Estimated by a model fitted to DFT

{"compound": "InGaZnO4", "space_group": "P2/m", "system": "Hf on Zn's site next to P on Zn's site, an ordered alloy", "method": "estimated HSE06", "reaction energy gain for Hf_Zn(+2) + P_Zn(+1) + 2 e⁻ → Hf_Zn–P_Zn(+1) [eV]": -0.07}
{"compound": "hexagonal La2O3", "system": "Ca on La's site next to S on O's site", "method": "ML-HSE06", "binding energy (positive if they attract) (Ca_La(+1) + S_O(+6) → Ca_La–S_O(+7)) [eV]": 1.92}
{"compound": "alpha-quartz SiO2", "system": "interstitial Na atom paired with Na at an interstitial site at nearest-neighbour distance", "method": "surrogate HSE06", "binding energy of the complex formed via Na_i(-1) + Na_i(+1) → Na_i–Na_i(0) [eV]": 2.23}
{"compound": "zinc-blende CdTe", "system": "Cr_i interstitial beside a Te vacancy", "method": "ML-HSE06", "defect-pair binding energy for v_Te(0) + Cr_i(+1) → v_Te–Cr_i(+1) [eV]": 0.89}
{"compound": "tungstenite (WS2)", "space_group": "P63/mmc", "system": "rhenium substituting for tungsten beside cadmium in place of one tungsten atom", "method": "surrogate HSE06", "complex binding energy, Cd_W(-1) + Re_W(+1) → Cd_W–Re_W(0) [eV]": 0.74}
{"compound": "β-Si3N4", "system": "nearest-neighbor pair of a Li interstitial and Ge at a Si site", "method": "ML-predicted HSE06", "binding energy (positive if they attract) (Ge_Si(-2) + Li_i(-1) → Ge_Si–Li_i(-3)) [eV]": 0.11}
{"compound": "zinc-blende SiGe", "system": "substitutional Cu on the Ge sublattice paired with Sn on the Ge site, an ordered alloy", "method": "surrogate HSE06", "complex binding energy with E_F at the valence band's top [eV]": 0.14}
{"compound": "quartz-type GeO2", "system": "Cl atom occupying an O site next to substitutional F on the O sublattice", "method": "surrogate HSE06", "binding energy of the complex formed via Cl_O(+1) + F_O(+1) → Cl_O–F_O(+2) [eV]": -0.3}
{"compound": "wurtzite ZnO", "system": "C substituting for O in the first coordination shell of the Ti_Zn substitutional defect", "method": "surrogate HSE06", "reaction energy gain for C_O(-1) + Ti_Zn(+1) → C_O–Ti_Zn(0) [eV]": 1.64}
{"compound": "α-Al2O3", "system": "Ga at an Al site next to a Fe atom at an interstitial site", "method": "ML-predicted HSE06", "binding energy of the complex formed via Ga_Al(-2) + Fe_i(0) → Ga_Al–Fe_i(-2) [eV]": 0.78}
{"compound": "HfZrO4", "space_group": "Pc", "system": "Mg on the Zr site beside Cd in place of one Hf atom, an ordered alloy", "method": "ML-estimated HSE06", "fixed-charge binding energy (q = +1) [eV]": 1.04}
{"compound": "rutile SnO2", "system": "Ta on the Sn sublattice in the first coordination shell of Ta substituting for Sn", "method": "ML-HSE06", "binding energy (positive if they attract) (between neutral defects) [eV]": -0.21}
{"compound": "hafnon, HfSiO4", "system": "F_O substitution paired with a Na atom occupying a Hf site", "method": "estimated HSE06", "neutral complex dissociation energy [eV]": 6.7}
{"compound": "cubic diamond (C)", "system": "K atom at an interstitial site beside Ge replacing a C atom", "method": "estimated HSE06", "binding energy with pair and constituents neutral [eV]": -0.18}
{"compound": "monoclinic ZrO2", "system": "Se on O's site next to interstitial Cr", "method": "estimated HSE06", "energy lowering upon pairing, Se_O(0) + Cr_i(+1) → Se_O–Cr_i(+1) [eV]": 0.32}
{"compound": "β-Ga2O3", "system": "first-neighbour pair formed by the Al_Ga substitutional defect and an interstitial F atom", "method": "estimated HSE06", "binding energy associated with Al_Ga(0) + F_i(+1) → Al_Ga–F_i(+1) [eV]": 0.13}